Machine-learning estimates, not calculations

Formula	Space group	Case	Method	Remark	Result
monoclinic HfO2	-	nearest-neighbor pair of an extra, interstitial N atom and a Li_i interstitial	ML-predicted HSE06	-	energy released by the reaction Li_i(+1) + N_i(-1) → Li_i–N_i(0) 0.64 eV
GaAs	-	Lu on interstitial sites [+3], zinc-blende	ML-estimated HSE06	-	kinetic barrier to long-range diffusion 1.77 eV
rock-salt MgO	-	first-neighbour pair formed by S at a site normally held by O and a single N atom replacing O	ML-estimated HSE06	-	Fermi-level-dependent binding energy at the valence band's top 0.58 eV
2H-MoS2	P63/mmc	1NN complex of the Be_Mo substitutional defect with a single H interstitial	ML-HSE06	shallow levels aren't counted	position of the 0/-1 level above the VBM 0.03 eV
cubic Y2O3	Ia-3	complex of a V_O vacancy and an extra, interstitial Ni atom	surrogate HSE06	-	pair binding energy (v_O(+1) + Ni_i(+1) → v_O–Ni_i(+2)) 0.54 eV
wurtzite GaN	P63mc	Ta on Ga's site next to interstitial C	estimated HSE06	shallow levels aren't counted	transition level above valence band (+1/0) 2.43 eV
α-quartz SiO2	-	Cu(i) [0]	ML-estimated HSE06	-	diffusion barrier 0.13 eV
β-Ga2O3	-	Ti on the Ga site next to a Li interstitial	ML-estimated HSE06	-	E_B (neutral) 0.03 eV
alpha-SnO	P4/nmm	N occupying one O site immediately neighbouring a single C atom replacing O	ML-predicted HSE06	shallow levels aren't counted	+4/+3 transition level relative to the CBM (downward) 0.58 eV
4H-SiC	-	nearest-neighbour pair of an empty Si lattice site and the Co-on-Si substitution	estimated HSE06	shallow levels aren't counted	-2/-3 ionization level above the VBM 2.28 eV
monoclinic ZrO2	-	P on O's site next to a vacancy of Zr	ML-estimated HSE06	-	complex binding energy, P_O(+5) + v_Zr(-2) → P_O–v_Zr(+3) 7.89 eV
α-Al2O3	-	W at a site normally held by Al directly beside Be substituting for Al	estimated HSE06	-	energy lowering upon pairing, Be_Al(-1) + W_Al(+2) → Be_Al–W_Al(+1) 1.18 eV
β-Si3N4	-	Al substituting for Si directly beside an extra Cr atom between lattice sites	ML-HSE06	-	complex binding energy for total charge -2 -0.31 eV
HfSiO4	I41/amd	O monovacancy with one Mg atom in place of a host Hf atom as its nearest neighbour	ML-HSE06	-	binding energy associated with Mg_Hf(-2) + v_O(-2) → Mg_Hf–v_O(-4) -1.6 eV
wurtzite ZnO	-	Be replacing a Zn atom next to an extra, interstitial Mn atom	ML-predicted HSE06	-	association energy for Be_Zn(0) + Mn_i(+3) → Be_Zn–Mn_i(+3) 0.97 eV
wurtzite AlN	-	Mn on the Al sublattice and one Mo atom in place of a host Al atom on neighbouring sites	surrogate HSE06	-	binding energy of the complex formed via Mn_Al(-1) + Mo_Al(-1) → Mn_Al–Mo_Al(-2) -0.04 eV
GaSb	-	+1 state of diffusing P interstitials, zinc-blende	ML-predicted HSE06	-	activation energy for migration 0.67 eV
zinc-blende SiGe	F-43m	Sn on the Ge site beside substitutional N on the Si sublattice, an ordered alloy	surrogate HSE06	-	energy gain upon N_Si(+1) + Sn_Ge(0) → N_Si–Sn_Ge(+1) 0.47 eV
hexagonal La2O3	-	carbon in place of one oxygen atom next to fluorine replacing an oxygen atom	ML-predicted HSE06	-	energy gain upon C_O(-1) + F_O(+1) → C_O–F_O(0) 0.15 eV
bulk 2H-WS2	-	As on S's site next to Sn on W's site	ML-predicted HSE06	-	binding energy (attraction positive) for As_S(0) + Sn_W(0) → As_S–Sn_W(0) 0.25 eV
cubic ZnS	-	missing zinc atom beside a Hf_Zn substitution	ML-predicted HSE06	shallow levels aren't counted	+1/0 charge-state transition energy above the VBM 0.24 eV
cubic diamond (C)	-	Ga_C-V_C complex	ML-estimated HSE06	shallow levels aren't counted	location of ε(-1/-2) above the valence band edge 3.34 eV
2H-WSe2	P63/mmc	Fe substituting for W as a nearest neighbour of the Be interstitial	ML-HSE06	shallow levels aren't counted	+2/0 level relative to the VBM 0.15 eV
zinc-blende InP	-	interstitial P atom as a nearest neighbour of Ti occupying one In site	ML-estimated HSE06	shallow levels aren't counted	E(+1/0) − E_VBM 0.6 eV
silicon	-	Ag on Si's site next to interstitial Fe	ML-predicted HSE06	-	binding energy when E_F lies at the valence band's top 0.71 eV
In0.5Ga0.5As, with In and Ga in alternate (001) planes (the real alloy is mostly random)	-	+3 state of interstitial Y	ML-predicted r2SCAN	-	migration enthalpy 1.29 eV
zinc-blende CdTe	F-43m	nearest-neighbour pair of Br substituting for Te and substitutional Y on the Cd site	ML-estimated HSE06	-	reaction energy gain for Br_Te(+1) + Y_Cd(+1) → Br_Te–Y_Cd(+2) -0.18 eV
InGaZnO4	P2/m	interstitial Na atom immediately neighbouring one Fe atom in place of a host In atom, an ordered alloy	ML-estimated HSE06	-	binding energy (positive if they attract) (Fermi level at the conduction band's bottom) 0.66 eV
h-BN	-	complex of B at a site normally held by N and the Fe_B substitutional defect at nearest-neighbour separation	estimated HSE06	shallow levels aren't counted	depth of the 0/-1 level below the CBM 2.45 eV
rhombohedral LaAlO3	R-3c	Zn_Al-H_i complex	estimated HSE06	shallow levels aren't counted	location of ε(+1/0) above the valence band edge 0.48 eV
HfZrO4	Pc	complex of an Al atom occupying a Hf site and a Cr_i interstitial, an ordered alloy	ML-HSE06	-	binding energy (positive if they attract) (Al_Hf(-1) + Cr_i(+2) → Al_Hf–Cr_i(+1)) 1.34 eV
germanium	-	C_Ge-Te_Ge complex	estimated HSE06	-	fixed-charge binding energy (q = 0) 0.42 eV